However they are worded, all statements below give machine-learned estimates of the named method's results, not calculations or measurements. Some random noise has been added.

With estimated r2SCAN meta-GGA, the film-substrate work of separation (including relaxation, with the impurity remaining on the surface where it is more stable) for the Cr(110)/α-cristobalite-type SiO$_2$(101) boundary decorated with an amount of Si equivalent to 0.25 ML (remark: not checked against measurements) is 0.03 J/m2.
The entry for ReB$_2$(11$\bar{2}$0) covered first with 9.8 atoms of Zr per square nanometre and then with Sn(100) (remark: not checked against measurements) records the estimated r2SCAN meta-GGA interfacial work of separation (both surfaces relaxed, impurity retained by the one that binds it more strongly) as 2.7 J/m2.
According to estimated r²SCAN+rVV10, the interfacial work of separation for Nb(110) on Ru-terminated RuSi(111) with F at a coverage of 0.80 ML where the two meet (remark: this method has passed no lab check, and failed one on pairs that react) equals 0.6 J/m2.
For Au(111) bonded to Re-terminated ReB$_2$(0001) with 9.8e14 Al atoms per square centimetre in between (remark: this method has passed no lab check, and failed one on pairs that react), the relaxed separation energy per unit area at the estimated r²SCAN+rVV10 level of theory is 3.13 J/m2.
